ML-DFT-r2SCAN gives AlBa4Sc3 (Pmmm) a Drude plasma frequency of 1.8 eV.